A machine-learned model estimated all of the following values to approximate the stated functional; they are not calculations or measurements. Some random noise has been added.

The relaxed adhesion energy (work per area to split the interface, minimized over which surface keeps the impurity) for the Cu (111)-on-TiSi-terminated Mn5Si3-structured Ti₅Si₃ (0001) interface carrying an amount of O equivalent to 0.56 ML (remark: this method has passed no lab check, and failed one on pairs that react), according to surrogate r²SCAN+rVV10, is 1.3 J m⁻².
Going by surrogate r²SCAN, the work of adhesion (energy per area to part the interface into relaxed surfaces, leaving the impurity where the energy is lower) for Au (111) on O-terminated delafossite-structured PdCoO₂ (0001) with F impurities at 6.3e14 cm⁻² between them (remark: not checked against measurements) should be 0.4 J m⁻².
The short answer is that the surrogate r²SCAN+rVV10 impurity-modified work of separation for the Cu (111)-on-orthorhombic perovskite-structured LaScO₃ (100) interface carrying H at a dose of 5.1e14 cm^-2 (remark: this method failed a lab check: a work of adhesion's change between two substrates) is about 1.22 J m⁻².
We report the surrogate r²SCAN relaxed work of separation for the Co (0001)/orthorhombic perovskite-structured LaScO₃ (100) interface after the addition of Cl at 0.61 monolayer coverage (remark: not checked against measurements) as 0.8 J m⁻².
